A fitted model's guesses for real and hypothetical materials.

Ti13Ir4Pd15N6 [Pm-3m], neutral N vacancy, N-rich by ML-DFT (r2SCAN) → ΔEf 2.43 eV
AgNiSn [P63/mmc], neutral Ni vacancy, Ni-rich by ML-DFT (r2SCAN) → ΔEf 0.10 eV
Hf4V2O [Fd-3m], neutral O vacancy, O-rich by ML-DFT (r2SCAN) → ΔEf 6.24 eV
Nb7Al7B2C2 [#156], neutral B-site vacancy, under boron-rich conditions by ML-DFT (r2SCAN) → ΔEf 1.86 eV
Ti3Cr4Ge [#47], neutral Ge-site vacancy, under germanium-rich conditions by ML-DFT (r2SCAN) → ΔEf 3.03 eV
Gd2Ni2O5 [#62], neutral O-site vacancy, under oxygen-rich conditions by ML-r²SCAN+U → ΔEf 4.59 eV
BaTiGeO5 [#15], neutral O-site vacancy, under oxygen-rich conditions by ML-DFT (r2SCAN) → ΔEf 3.69 eV
ZrGeTe3 [#12], neutral Te-site vacancy, under tellurium-rich conditions by ML-r²SCAN+rVV10 → ΔEf 1.97 eV
ZnSnWO6 [C2], neutral O vacancy, O-rich by ML-DFT (r2SCAN) → ΔEf 3.89 eV
Na6CsI8 [#225], neutral I-site vacancy, under iodine-rich conditions by ML-r²SCAN+rVV10 → ΔEf 0.60 eV
CuSr2N2 [#139], neutral Sr-site vacancy, under strontium-rich conditions by ML-r²SCAN+rVV10 → ΔEf 4.47 eV
BaTa2O3(AsO4)2 [#166], neutral Ba-site vacancy, under barium-rich conditions by ML-DFT (r2SCAN) → ΔEf 11.75 eV